Estimates from a network trained on simulations for real and hypothetical materials.

ML-r²SCAN+rVV10 with HSE06 band edges gives tetragonal MgSiAs2(101) covered by orthorhombic GdGaO3(001) (remark: 4f levels left out) a hole barrier from the film into the substrate of -2.98 eV.

ML-r²SCAN+D4 gives the As8S3(21-31) surface (R32) a VBM depth below vacuum of 5.38 eV.

ML-DFT-r2SCAN predicts that crystalline Ta3Ni on HfO2 (remark: a learned potential made the glass; this method failed a lab check) has a Φ_m,eff of 3.82 eV.

ML-DFT-r2SCAN gives the olivine manganese orthogermanate(100) surface a γ_surf of 0.81 J/m2.

ML-r²SCAN+rVV10 predicts that a-Se9Te91 (remark: a learned potential made the glass) has an E_form of 0.12 eV/atom.

ML-DFT-r2SCAN gives Li3Si2N2 (Pmma) a shear modulus G of 68 GPa.

ML-r²SCAN+rVV10 predicts that Sn2CaS3 (P-3m1) has a shear modulus G of 36.5 GPa.

ML-r²SCAN with HSE06 band edges gives Eu on Ca's site in Ca3ZrSi2O9 (P21/c) (in the growth that favours it most) (remark: further charges may be stable) a defect formation energy at mid-gap of -0.11 eV.

ML-r²SCAN with hybrid band edges gives a GaAs channel with a Zr0.7Er0.3O1.85 dielectric (remark: a learned potential made the glass; this method failed a lab check; 4f levels left out) a conduction-band offset ΔE_c (insulator relative to the semiconductor) of 1.70 eV.

ML-r²SCAN with HSE06 band edges predicts that Li vacancy in Li8As2Po (Immm) (in the growth that favours it most) (remark: further charges may be stable) has a defect formation energy at mid-gap of -0.04 eV.

ML-r²SCAN, quasi-harmonic to first order predicts that NdYSrTe4 (Pnma) has an α_V/3 at room temperature (r2SCAN) of 13.1 10⁻⁶/K.

ML-DFT-r2SCAN predicts that the gallium–vanadium anti-site defect pair in Ga4V2Sc (I4/mmm) (charge: 0) has an energy cost of swapping two nearby atoms of 2.17 eV.

ML-r²SCAN+rVV10 predicts that amorphous 81.7WO3–5.9Ta2O5–6.5Al2O3–5.9Bi2O3 (mol%) (remark: a learned potential made the glass) has a modulus of elasticity of 40.1 GPa.

ML-DFT-r2SCAN predicts that BaGa2TeO6 (C2/c) has a static ε_r of 11.5.

ML-r²SCAN with HSE06's shift gives amorphous 62P2O5–38Al2O3 (mol%) (remark: a learned potential made the glass; this method failed a lab check) a predicted optical gap E_opt from Tauc extrapolation of 7.33 eV.

ML-DD-RSH-CAM predicts that a selenium-on-tungsten antisite (Se_{W}) in HfWSe4 (P-6m2) (remark: further charges may be stable) has a (-/0) charge transition level above the VBM of 0.80 eV.